Estimated by a model fitted to DFT

{"formula": "3C-SiC", "case": "Ge_Si-Cu_i pair", "xc": "ML-estimated HSE06", "reaction energy gain for Ge_Si(0) + Cu_i(+1) → Ge_Si–Cu_i(+1) [eV]": 0.08}
{"formula": "monoclinic HfO2", "case": "Ca_Hf-Co_i complex", "xc": "ML-predicted HSE06", "binding energy when E_F lies at mid-gap [eV]": 1.37}
{"formula": "2H-AlN", "case": "Ca_Al-Fe_i pair", "xc": "ML-predicted HSE06", "binding energy (positive if they attract) (between neutral defects) [eV]": 3.34}
{"formula": "monoclinic ZrO2", "case": "Ga_O-In_Zr pair", "xc": "ML-predicted HSE06", "stabilization energy of the pair in Ga_O(+5) + In_Zr(-1) → Ga_O–In_Zr(+4) [eV]": 1.64}